{"compound": "P4̄m2 AlGaAs₂(100) [zincblende (110)]/Pn3̄m Cu₂O(110) interface, coincidence cell 2", "method": "ML-r²SCAN+rVV10 with HSE06 band edges", "valence-band offset (film minus the substrate) [eV]": 0.4}
{"compound": "interface of CdS with In₀.₅₆₂₅Al₀.₃₁₂₅Ga₀.₁₂₅P, strained to InP (001)", "method": "ML-HSE06 + spin-orbit coupling", "remark": "this method failed a lab check", "valence-band offset (first layer minus the second layer) [eV]": -0.9}
{"compound": "55Al₂O₃–26.4BaO–18.6TiO₂ glass (mol%)", "method": "ML-r2SCAN", "remark": "a learned potential made the glass", "static relative permittivity": 10}
{"compound": "a-HfO₂–crystalline Mo₃WC₄ interface, with 4.5 interfacial O atoms per nm²", "method": "ML-r2SCAN", "remark": "a learned potential made the glass; this method failed a lab check", "effective work function [eV]": 4.4}